Estimated by a model fitted to DFT

At the ML-predicted r2SCAN+rVV10 level, R-3c Al2O3 (11-23) deposited on R-3m RbHoO2 (10-14) shows a work of separation W_sep of 1.9 J/m2.
At the ML-predicted r2SCAN+rVV10 level, P4/mmm TiAl (110) deposited on Fm-3m BaO (100) (remark: this method failed a lab check: work of separation) shows a work of separation W_sep of 1.7 J/m2.
At the ML-predicted r2SCAN+rVV10 level, R3m NiS (11-20) deposited on Pm-3m BaMoO3 (110) shows a work of separation W_sep of 1.4 J/m2.
At the ML-predicted r2SCAN+rVV10 level, Cr(110) on LaAlO3(11−20) (rhombohedral perovskite structure) (remark: this method failed a lab check: a work of adhesion's change between two substrates) shows a work of separation W_sep of 1.9 J/m2.
According to ML-predicted r2SCAN+rVV10, I4/mmm VNi3 (101) deposited on F-43m ZnSe (111)A (remark: this method failed a lab check: work of separation) has a work of separation W_sep of 2.4 J/m2.
According to ML-predicted r2SCAN+rVV10, Pm-3m TiTc (110) deposited on Fm-3m PbS (100) (remark: this method failed a lab check: work of separation) has a work of separation W_sep of 2.8 J/m2.
At the ML-predicted r2SCAN+rVV10 level, P6_3/mcm Hf5Ge3 (10-10) deposited on Pm-3m TlBr (110) (remark: this method failed a lab check: work of separation) shows a work of separation W_sep of 1.5 J/m2.
At the ML-predicted r2SCAN+rVV10 level, Immm Na2PtO2 (001) deposited on P2_1/c Sr2B2O5 (001) shows a work of separation W_sep of 0.8 J/m2.
According to ML-predicted r2SCAN+rVV10, I4/mmm In(101) on P4/mbm Ta3B2(110) has a work of separation W_sep of 3.1 J/m2.
At the ML-predicted r2SCAN+rVV10 level, Cmme Pb2OClF (010) deposited on Fm-3m CsF (100) shows a work of separation W_sep of 0.2 J/m2.
According to ML-predicted r2SCAN+rVV10, Fd-3m TiW(111) [bcc (111)] on P21/m ZrSe3(001) (remark: this method failed a lab check: work of separation) has a work of separation W_sep of 3.3 J/m2.
According to ML-predicted r2SCAN+rVV10, Cmce Ba2PdF6 (100) deposited on I-43m Li3NbO4 (100) has a work of separation W_sep of 0.7 J/m2.
At the ML-predicted r2SCAN+rVV10 level, Fm-3m LuS(100) on Fm-3m DyH2(110) shows a work of separation W_sep of 1 J/m2.
At the ML-predicted r2SCAN+rVV10 level, TiN (001) bonded to Mg-terminated cubic perovskite-structured KMgF3 (001) (remark: this method failed a lab check: a work of adhesion's change between two substrates) shows a work of separation W_sep of 0.6 J/m2.
According to ML-predicted r2SCAN+rVV10, P-3m1 Ta2C(0001) on Pm-3n W(100) has a work of separation W_sep of 5.9 J/m2.
According to ML-predicted r2SCAN+rVV10, R-3m Sb(01-15) on P63mc CdSe(10-10) (remark: this method failed a lab check: work of separation) has a work of separation W_sep of 0.4 J/m2.